Crystal & Symmetry & Theory & Effective mass of electrons [m_e] \\
\hline
CsAlCr2O8 & P-3 & ML-r²SCAN & 5.2 \\
Mn2MgAgH6 & P-3m1 & ML-r²SCAN & 0.81 \\
Er2TeS2 & Immm & ML-r2SCAN+rVV10 & 0.48 \\
NbVO5 & Pnma & ML-HSE06 with spin-orbit coupling where it matters, over all directions & 0.71 \\
Sr2La2O5 & Cmce & ML-r2SCAN+rVV10 & 1.61 \\
Ba3Ge3As2P4 & C2/c & ML-r2SCAN+rVV10 & 0.54 \\
RaZrSe3 & P-1 & ML-r2SCAN+rVV10 & 0.50 \\
Mg2Te3O8 & C2/c & ML-r²SCAN & 1.96 \\
SrB2Se2S2 & Pmc21 & ML-r2SCAN+rVV10 & 0.79 \\
InTiTaO6 & P21 & ML-r²SCAN & 2.00 \\
SrF3 & Cmcm & ML-r²SCAN & 8.8 \\
CsBeVS3 & C2/m & ML-r²SCAN & 5.0 \\
Cu3YFe8O15 & P1 & ML-r2SCAN, without spin-orbit coupling, over all directions & 7.2 \\
SrHf2SbAsO10 & P-1 & ML-r²SCAN & 0.64 \\
Zr2Ni2GaBi & I-42d & ML-r²SCAN & 0.69 \\
ZnGe2P2 & P-4 & ML-r2SCAN+rVV10 & 0.35 \\
InTaF6 & P2/c & ML-r²SCAN & 6.3 \\
Sr2MgH4F2 & I4/mmm & ML-r2SCAN, without spin-orbit coupling, over all directions & 0.60 \\
NbSb2O5Cl & P-1 & ML-r²SCAN & 1.14 \\
CuZn10GaS12 & Cm & ML-r²SCAN & 0.209 \\
Ca3SrNb2O9 & P63/m & ML-r²SCAN & 4.0 \\
Mg8UO4(SO4)7 & Cmm2 & ML-r²SCAN & 42 \\
C8H6O4S2W & P-1 & ML-r2SCAN+rVV10 & 4.9 \\
NaBeScTe3 & P21 & ML-r2SCAN+rVV10 & 1.00 \\
SrBa2As2 & P-3m1 & ML-r²SCAN & 0.47 \\
Fr2CsEuBr6 & R-3m & ML-r2SCAN+rVV10 & 10.2 \\
Ca2Mg3Sn3O6F10 & P21/c & ML-r2SCAN+rVV10 & 0.55 \\
LiLuF4 & P21/c & ML-r2SCAN+rVV10 & 0.61 \\
BaBiSe2F & P4/nmm & ML-r2SCAN+rVV10 & 0.181 \\
LiAl(CO3)2 & R-3 & ML-r²SCAN & 1.60 \\
Rb3Li7ZnSb2P2 & P-1 & ML-r2SCAN+rVV10 & 0.46 \\
RbSr2PaS5 & Immm & ML-r2SCAN+rVV10 & 6.1 \\